# Approximate values from a learned model for real and hypothetical materials (not calculations)

We ran ML-r2SCAN+U on K3AlAs2O6 (P-3m1) and found that its hole effective mass mp* is 2.0 m0.
When hexagonal titanium niobium gallium carbide (TiNbGaC) (No. 187) is calculated with ML-r²SCAN, the estimated electronic band gap is 0.0 eV.
We ran ML-r2SCAN and HSE06 on monoclinic zinc manganese oxide (ZnMn₂O₄) (No. 8) and found that its static dielectric constant is 12.
We ran ML-r2SCAN+rVV10 on triclinic potassium bismuth copper sulfide (K₃Bi₅Cu₂S₁₀) (No. 2) and found that its formation energy from the elements is -0.7 eV/atom.
We ran ML-r2SCAN+U on monoclinic BaLa₁₂Mg₃Ti₄Cr₁₂O₄₈ (No. 12) (remark: without LO-TO splitting) and found that its maximum zone-center phonon frequency (no LO-TO splitting) is 773 cm-1.
We ran ML-HSE06 on the (102) surface of RbPb2Br5 (I4/mcm) (from the bulk band edges) and found that its IP is 6.9 eV.
We ran ML-r²SCAN on monoclinic Mg₄Sc₂Cu₂Te₃Ir (No. 10) and found that its intraband plasma energy at the r2SCAN level is 2.9 eV.
When Tl2MgSn2S6 (C2/m) is calculated with ML-r²SCAN, the modulus of rigidity (G) is 21 GPa.